Surrogate-model predictions for materials that may not exist

Within ML-HSE06, a Te-on-W antisite defect in Mg4W3TeO16 in P2 (remark: further charges may be stable) is found to have a (0/-) acceptor level above the valence band of 3.8 eV.
Bi replacing O in Na3Ag3W2O6F6 in R-3 was studied in ML-r2SCAN with HSE06 band edges (remark: further charges may be stable), where its (0/-) acceptor level above the valence band equals 2.2 eV.
Ga replacing Ge in γ-Ca2GeO4 was studied in ML-HSE06 (remark: further charges may be stable), where its (0/-) acceptor level above the valence band equals 1.4 eV.
Ta replacing Mo in CaMoO4 in I41/a was studied in ML-r2SCAN with HSE06 band edges (remark: further charges may be stable), where its (0/-) acceptor level above the valence band equals 1.4 eV.
A vacant F site in NiPtF6 in P-31c was studied in ML-DD-RSH-CAM (remark: further charges may be stable), where its (0/-) acceptor level above the valence band equals 5.7 eV.
Ge replacing Sb in IrSb2 in P21/c was studied in ML-r2SCAN with HSE06 band edges (remark: further charges may be stable), where its (0/-) acceptor level above the valence band equals 0.0 eV.
Within ML-HSE06, N vacancy in AlSi29C29N in Cm (remark: further charges may be stable) is found to have a (0/-) acceptor level above the valence band of 2.8 eV.
Within ML-DD-RSH-CAM, Mg replacing Y in Y2BeO4 in Pnma (remark: further charges may be stable) is found to have a (0/-) acceptor level above the valence band of 2.2 eV.